Zr3GeO8(001) on top of SrTa2O6(100) was studied in ML-r2SCAN+rVV10 (remark: this method failed a lab check), where its work of separation per unit area equals 2.0 J m-2.
Hf12Zr11C4 (Cc) was studied in ML-r²SCAN, where its bulk modulus K equals 116 GPa.
Within ML-r²SCAN, Hf2Nb5Tc (P4/mmm) is found to have an estimated energy band gap of 0.0 eV.
Within ML-HSE06, a BaHf4O9(001) slab (Pmmn) (from the bulk band edges) is found to have a VBM depth below vacuum of 7.8 eV.